Surrogate-model predictions

With ML-estimated HSE06, we obtain for the Ga_Al-Kᵢ complex in α-Al₂O₃ in R3̄c a complex binding energy for (Ga_Al-Kᵢ) (q = -1) formed from Ga_Al (q = -2) + Kᵢ (q = +1) (positive = bound) of 1.68 eV. Calculations on the Fe_Si-Zr_Si complex in low quartz (SiO₂) with estimated HSE06 yield a complex binding energy for (Fe_Si-Zr_Si) (q = 0) formed from Fe_Si (q = 0) + Zr_Si (q = 0) (positive = bound) of 0.3 eV. With estimated HSE06, we obtain for the In_Sn-Lu_Sn complex in rutile SnO₂ a complex binding energy for E_F at the CBM (positive = bound) of -0.39 eV. With surrogate HSE06, we obtain for the Se_Si-Mnᵢ complex in diamond cubic Si in Fd3̄m a complex binding energy for (Se_Si-Mnᵢ) (q = 0) formed from Se_Si (q = 0) + Mnᵢ (q = 0) (positive = bound) of 1.05 eV. Calculations on the P_N-Crᵢ complex in wurtzite GaN with surrogate HSE06 yield a complex binding energy for E_F at midgap (positive = bound) of 0.41 eV. With ML-estimated HSE06, we obtain for the Al_W-S_Se complex in 2H-WSe₂ in P6₃/mmc a complex binding energy for (Al_W-S_Se) (q = -2) formed from Al_W (q = -2) + S_Se (q = 0) (positive = bound) of 0.13 eV. With surrogate HSE06, we obtain for the Mo_Ge-N_Ge complex in diamond-cubic Ge a complex binding energy for (Mo_Ge-N_Ge) (q = +1) formed from Mo_Ge (q = +1) + N_Ge (q = 0) (positive = bound) of 1.77 eV. Calculations on the Ni_In-S_O complex in bixbyite In₂O₃ in Ia3̄ with ML-estimated HSE06 yield a complex binding energy for neutral defects (positive = bound) of 1.21 eV. Calculations on the Si_Ga-Fᵢ complex in beta-Ga₂O₃ in C2/m with surrogate HSE06 yield a complex binding energy for neutral defects (positive = bound) of 3.21 eV. With surrogate HSE06, we obtain for the Be_B-Crᵢ complex in cubic BN a complex binding energy for neutral defects (positive = bound) of 5.76 eV. With ML-HSE06, we obtain for B on Zr's site next to Si on Zr's site in monoclinic ZrO2 in P21/c a complex binding energy for Fermi level at the host's own trapped hole's level (positive = bound) of 0.76 eV. Calculations on Al on Y's site next to W on Y's site in cubic Y2O3 in Ia-3 with ML-estimated HSE06 yield a complex binding energy for neutral defects (positive = bound) of 0.39 eV. Calculations on Te on O's site next to W on Ge's site in α-quartz GeO2 in P3121 with ML-predicted HSE06 yield a complex binding energy for Fermi level at the host's own trapped hole's level (positive = bound) of -1.85 eV. Calculations on Sc on Hf's site next to interstitial vanadium (V, which isn't a vacancy) in monoclinic HfO2 in P21/c with ML-predicted HSE06 yield a complex binding energy for (Sc_Hf-vanadiumᵢ) (q = -1) formed from Sc_Hf (q = -1) + vanadiumᵢ (q = 0) (positive = bound) of 0.27 eV. With ML-predicted HSE06, we obtain for the N_C-Nᵢ complex in diamond (C) a complex binding energy for E_F at midgap (positive = bound) of 3.45 eV. With ML-estimated HSE06, we obtain for N on O's site next to Y on La's site in rhombohedral LaAlO3 in R-3c a complex binding energy for (N_O-Y_La) (q = +4) formed from N_O (q = +4) + Y_La (q = 0) (positive = bound) of 0.26 eV.